# Predictions of a model fitted to DFT for possibly hypothetical materials

tetragonal Mn2TlRb2Cl7 (I4/mmm) by ML-HSE06 → electronic part of the relative permittivity (εel) 3.04
triclinic MnSr2OS3 (P-1) by ML-r2SCAN → high-frequency dielectric constant ε∞ (r2SCAN) 6.51
orthorhombic Ga2O7Se2 (Pna2_1) by ML-HSE06, on the structure from r2SCAN+rVV10 → ion-clamped dielectric constant from the HSE06 hybrid functional 3.42
monoclinic MgK3PCO7 (P2_1/c) by ML-r2SCAN → high-frequency dielectric constant ε∞ (r2SCAN) 2.35
monoclinic Cu3ScLa2O9 (C2/m) by ML-r2SCAN and HSE06 → electronic part of the relative permittivity (εel) 7.38
rhombohedral MnBa3O4 (R3) by ML-r2SCAN+U and HSE06 → electronic part of the relative permittivity (εel) 3.81
Na2Si2BAsO9 (P21) by ML-HSE06 → electronic part of the relative permittivity (εel) 2.46
monoclinic Mo3Mn3UO15 (P2_1) by ML-HSE06, on the structure from r2SCAN+U → electronic part of the relative permittivity (εel) 3.92